# ML estimates for real and hypothetical materials (not calculations)

compound & space group & functional & density of electronic states at ε$_{F}$ [per eV per atom] \\
\hline
Sc$_{2}$Mn$_{12}$Li$_{7}$ & Cmmm & ML-DFT (r2SCAN) & 0.516 \\
Tl$_{2}$PdRh$_{2}$SeN$_{4}$ & R3 & ML-DFT (r2SCAN) & 0.314 \\
Sc$_{8}$GaGe$_{5}$Ir$_{2}$ & R3m & ML-DFT (r2SCAN) & 0.452 \\
Sr$_{3}$Pt$_{4}$Ga$_{4}$ & R-3m & ML-DFT (r2SCAN) & 0.392 \\